Estimates, from a fitted model

For each compound: ML-estimated band-gap energy [electron-volts]; ML-estimated shear modulus [GPa]; ML-estimated heat conductivity [W/(m K)]; ML-estimated atomic volume Ω [Å³ per atom]
La0.97Eu0.03ScO3 = 5.60 90 4.1 13.3
ILa2O9P2 = 5.23 39 2.4 14.9
Si0.01Ge0.987Se (Pnma) = 1.19 19 1.8 23
As3BiK4Se7 = 1.15 11 0.52 30
Co0.4Mn0.6Bi2Te4 (R-3m) = 0.15 17 1.1 31
Nb2O21P6Sr = 3.83 32 2.6 14.3
LaS6Yb3 = 1.76 34 1.2 23
N2O4.75S0.25 = 3.23 7.3 2.0 13.1